ML estimates for known or invented materials (not calculations)

formula, symmetry, method, Abbe number
Li6U2Mo4O21, "P1, triclinic", ML-r2SCAN shifted to the HSE06 gap, 27.6
MgBeZnF6, "P-31c, trigonal", ML-r2SCAN shifted to the HSE06 gap, 123
ErNbO4, "P2/c, monoclinic", ML-r2SCAN shifted to the HSE06 gap, 34.8
CdRe4HgO16, "P1, triclinic", ML-r2SCAN+rVV10 shifted to the HSE06 gap, 27.0
FrCs3Nb4N8, "I-42d, tetragonal", ML-r2SCAN shifted to the HSE06 gap, 8.9
CsK2AcI6, "R3, rhombohedral", ML-r2SCAN+rVV10 shifted to the HSE06 gap, 25.0
Ho2Si2O7, "P2_1/c, monoclinic", ML-r2SCAN shifted to the HSE06 gap, 67
BAlO3, "R-3, rhombohedral", ML-r2SCAN shifted to the HSE06 gap, 92
NaCaGaF6, P312, ML-r2SCAN shifted to the HSE06 gap, 105
HoAl(BS3)2, "R-3, rhombohedral", ML-r2SCAN shifted to the HSE06 gap, 13.2
K3LaCl6, "Pbca, orthorhombic", ML-r2SCAN+rVV10 shifted to the HSE06 gap, 49.8
Si4H12F10N2Th2, "P2_1/c, monoclinic", ML-r2SCAN+rVV10 shifted to the HSE06 gap, 55.0
RbNpN2, "C2/m, monoclinic", ML-r2SCAN shifted to the HSE06 gap, 10.4
C8H16AgBrN2, C2221, ML-r2SCAN+rVV10 shifted to the HSE06 gap, 41.1
BaZnAs2O7, "P2_1/c, monoclinic", ML-r2SCAN shifted to the HSE06 gap, 50.8
CsNO2, "P2_1/c, monoclinic", ML-r2SCAN shifted to the HSE06 gap, 39.0
CuC2Te2O6F6, "P-1, triclinic", ML-r2SCAN+rVV10 shifted to the HSE06 gap, 41.6
RaMgBeS3, "C2/c, monoclinic", ML-r2SCAN shifted to the HSE06 gap, 22.7
Rb3HBrCl, "P2_1/m, monoclinic", ML-r2SCAN+rVV10 shifted to the HSE06 gap, 31.7
TlRhCl6, "P422, tetragonal", ML-r2SCAN+rVV10 shifted to the HSE06 gap, 8.9
Ba3UO6, "P2_1/c, monoclinic", ML-r2SCAN shifted to the HSE06 gap, 34.1
C28H24CoN18, "P-1, triclinic", ML-r2SCAN+rVV10 shifted to the HSE06 gap, 35.6
C13H11NNiO6, "P-1, triclinic", ML-r2SCAN+rVV10 shifted to the HSE06 gap, 22.9
CsK2Sr2Cl7, "I4/mmm, tetragonal", ML-r2SCAN+rVV10 shifted to the HSE06 gap, 47.6